These calculated values have been blurred a little, so none is exact

* periclase (MgO), vacancy of O next to interstitial H: approximate HSE06 (remark: the atom fills the vacancy) ε(+3/+1) above the valence band maximum 0.7 eV
* quartz (SiO2) (P3221), V_O-V_O pair: approximate HSE06 (remark: v_O–v_O(+2) may not be converged) transition level for +2/0 relative to the VBM 3.13 eV
* 2H-MoS2 (P63/mmc), nearest-neighbour configuration of Nb substituting for Mo and the F-on-S substitution: approximate HSE06 binding energy (positive if they attract) (Fermi level at mid-gap) 0.6 eV
* Sc2O3 (Ia-3), Ni interstitial carrying total charge 0, bixbyite: approximate HSE06 migration barrier (in all three dimensions) 0.55 eV
* AlAs (F-43m), Al-site La with an adjacent Al vacancy with charge -3, zinc-blende: approximate r2SCAN diffusion barrier (in all three dimensions) 2.64 eV
* β-Si3N4, one Hf atom in place of a host Si atom directly beside P substituting for Si: approximate HSE06 thermodynamic charge transition level (+1/-1) from the valence band 3.51 eV
* monoclinic HfO2, Mg on Hf's site next to Sr on Hf's site: approximate HSE06 (remark: the host may rearrange around Mg_Hf–Sr_Hf(-2); Mg_Hf–Sr_Hf(-4) may not be converged) energy of the -2/-4 transition above the valence band top 1.85 eV
* m-ZrO2, Cl at an O site paired with interstitial O: approximate HSE06 (remark: Cl_O–O_i(+5) has rearranged away from the named sites; the host may rearrange around Cl_O–O_i(+5); Cl_O–O_i(+5) may not be converged; Cl_O–O_i(+3) has rearranged away from the named sites) ε(+5/+3) above the valence band maximum -0.22 eV
* zinc-blende GaAs (F-43m), nearest-neighbour configuration of S at a site normally held by As and a single As vacancy: approximate HSE06 (remark: S_As–v_As can rearrange into a lower defect; v_As can rearrange into a lower defect) binding energy (positive if they attract) (S_As(+1) + v_As(+1) → S_As–v_As(+2)) -0.18 eV
* zinc-blende ZnTe, missing zinc atom: approximate HSE06 thermodynamic 0/-1 level above the valence band 0.17 eV
* zinc-blende ZnS, +1 state of the Co interstitial, unpaired electrons: 2: approximate r2SCAN migration barrier (in all three dimensions) 0.56 eV
* AlN, interstitial vanadium diffusion, +2 charge state, unpaired electrons: 3: approximate r2SCAN (remark: r2SCAN's barrier changed by +0.47 eV from the smaller supercell to the larger, so it may not be converged in the cell's size) migration energy in the (0 0 1) plane 2.7 eV
* hexagonal La2O3, Y_La-O_i pair: approximate HSE06 (remark: the host may rearrange around O_i(+2)) binding energy (positive if they attract) (Y_La(0) + O_i(+2) → Y_La–O_i(+2)) 0.53 eV
* BN (F-43m), S at a N site beside a C atom occupying a B site: approximate HSE06 (remark: C_B–S_N(0) can rearrange into a lower defect; C_B–S_N can rearrange into a lower defect) binding energy (positive if they attract) (C_B(-1) + S_N(+1) → C_B–S_N(0)) 1.4 eV
* 4H-SiC, nearest-neighbor pair of interstitial oxygen and a B_Si substitution: approximate HSE06 (remark: B_Si–O_i(+1) can rearrange into a lower defect; B_Si–O_i can rearrange into a lower defect) (+1/0) level measured from the valence band maximum 0.97 eV
* bixbyite In2O3 (Ia-3), complex of hafnium in place of one indium atom and molybdenum at an indium site: approximate HSE06 fixed-charge binding energy for Hf_In(+1) + Mo_In(+1) → Hf_In–Mo_In(+2) -0.45 eV